Estimated by a model fitted to DFT

Task: estimate the estimated HSE06 result for interstitial Ni next to interstitial O in Si-I.
Answer: binding energy (positive if they attract) (Fermi level at the valence band's top) 0.36 eV

Q: What does surrogate HSE06 give for substitutional Ca on the Zr sublattice next to an O interstitial in monoclinic ZrO2 (space group P21/c)?
A: The binding energy (positive if they attract) (Fermi level at mid-gap) is 0.25 eV.

Q: What does surrogate HSE06 give for the first-neighbour pair formed by the Cr interstitial and an extra F atom between lattice sites in wurtzite GaN (space group P63mc)?
A: The binding energy, neutral complex from neutral partners is 3.1 eV.

Task: estimate the surrogate HSE06 result for the Ge-on-Si substitution paired with the Li_i defect at nearest-neighbour distance in α-quartz SiO2 (space group P3221).
Answer: binding energy (positive if they attract) (between neutral defects) 1.8 eV

Task: estimate the ML-HSE06 result for a nearest-neighbor pair of interstitial sodium and copper at a titanium site in tetragonal SrTiO3 (space group I4/mcm).
Answer: binding energy for Cu_Ti(-2) + Na_i(+1) → Cu_Ti–Na_i(-1) 0.41 eV

Task: estimate the estimated HSE06 result for the W_Ga-Mn_i pair in beta-Ga2O3.
Answer: binding energy (positive if they attract) (W_Ga(+1) + Mn_i(+1) → W_Ga–Mn_i(+2)) -0.12 eV

Q: What does surrogate HSE06 give for a F_S substitution next to La replacing a Mo atom in molybdenite (MoS2) (space group P63/mmc)?
A: The complex binding energy with E_F at the valence band's top is 1.33 eV.

Task: estimate the ML-estimated HSE06 result for substitutional Mn on the Al site immediately neighbouring Sn substituting for Al in w-AlN.
Answer: binding energy of the pair in charge state +1 0.09 eV

Task: estimate the ML-HSE06 result for a nearest-neighbor pair of antimony substituting for silicon and substitutional gold on the silicon sublattice in 4H-SiC.
Answer: charge-neutral pair binding energy 2.75 eV

Q: What does ML-predicted HSE06 give for Ti at a Ge site next to a V_O vacancy in rutile GeO2 (space group P42/mnm)?
A: The binding energy (positive if they attract) (Fermi level at the conduction band's bottom) is 0.02 eV.

Q: What does surrogate HSE06 give for a nearest-neighbor pair of a fluorine interstitial and a carbon vacancy in diamond?
A: The fixed-charge binding energy (q = -3) is 2.73 eV.

Task: estimate the surrogate HSE06 result for the Fe_i defect immediately neighbouring substitutional O on the N site in Si2N2O (space group Cmc21).
Answer: binding energy of the pair in charge state 0 1.29 eV

Q: What does ML-HSE06 give for a nitrogen atom at an interstitial site beside lutetium on the hafnium site in monoclinic HfO2?
A: The reaction energy gain for Lu_Hf(-1) + N_i(0) → Lu_Hf–N_i(-1) is 0.23 eV.

Task: estimate the surrogate HSE06 result for Si on the Zr sublattice with a single Mn atom replacing Hf as its nearest neighbour in HfZrO4 (space group Pc) (an ordered alloy).
Answer: Fermi-level-dependent binding energy at the conduction band's bottom -0.57 eV

Task: estimate the estimated HSE06 result for a single Cd vacancy next to the Cu interstitial in zinc-blende CdTe.
Answer: energy gain upon v_Cd(-2) + Cu_i(+1) → v_Cd–Cu_i(-1) 0.96 eV

Q: What does surrogate HSE06 give for S on P's site next to interstitial Fe in zinc-blende InP (space group F-43m)?
A: The E_B (neutral) is 0.06 eV.

Task: estimate the ML-HSE06 result for a Be_i interstitial next to a Cu_i interstitial in α-Al2O3 (space group R-3c).
Answer: neutral complex dissociation energy 1.16 eV

Q: What does ML-predicted HSE06 give for substitutional Ta on the Ti site next to Hf occupying one Ti site in anatase TiO2 (space group I41/amd)?
A: The binding energy when E_F lies at mid-gap is -0.05 eV.

Q: What does estimated HSE06 give for Sn at a site normally held by Sc adjacent to Y on the Sc sublattice in bixbyite Sc2O3?
A: The binding energy associated with Sn_Sc(-1) + Y_Sc(0) → Sn_Sc–Y_Sc(-1) is 0.11 eV.

Task: estimate the ML-predicted HSE06 result for Mo on Ga's site next to Y on Ga's site in zinc-blende GaP (space group F-43m).
Answer: Fermi-level-dependent binding energy at the conduction band's bottom 0.13 eV

Q: What does ML-HSE06 give for a nearest-neighbor pair of a hydrogen interstitial and lutetium at a silicon site in beta-Si3N4 (space group P63/m)?
A: The binding energy with the Fermi level at mid-gap is 1.42 eV.

Task: estimate the ML-HSE06 result for La on In's site next to interstitial H in InGaZnO4 (space group P2/m) (an ordered alloy).
Answer: binding energy of the neutral pair 0.2 eV

Q: What does estimated HSE06 give for Mo substituting for Y paired with substitutional Si on the Y sublattice in cubic Y2O3 (space group Ia-3)?
A: The pair binding energy at total charge +4 is 0.38 eV.

Q: What does surrogate HSE06 give for an extra, interstitial H atom beside a Sc atom occupying a W site in bulk 2H-WSe2?
A: The charge-conserving binding energy for Sc_W(-2) + H_i(+1) → Sc_W–H_i(-1) is 1.16 eV.

Q: What does ML-estimated HSE06 give for a nearest-neighbor pair of a vacancy on the O site and substitutional P on the Zn sublattice in wurtzite ZnO?
A: The binding energy associated with P_Zn(+1) + v_O(0) → P_Zn–v_O(+1) is 0.21 eV.

Q: What does estimated HSE06 give for the Be_In-F_i complex in bixbyite In2O3?
A: The pair binding energy for a Fermi level at the conduction band's bottom is -0.22 eV.

Q: What does ML-HSE06 give for a nearest-neighbor pair of Na substituting for Mg and a Cd atom occupying a Mg site in rock-salt MgO?
A: The binding energy evaluated at mid-gap is 0.01 eV.

Q: What does ML-HSE06 give for a nearest-neighbor pair of nitrogen substituting for oxygen and chlorine at an oxygen site in rutile SnO2?
A: The binding energy evaluated at the valence band's top is -1.24 eV.

Task: estimate the surrogate HSE06 result for C on Sb's site next to O on Sb's site in zinc-blende GaSb.
Answer: binding energy (positive if they attract) (between neutral defects) 0.69 eV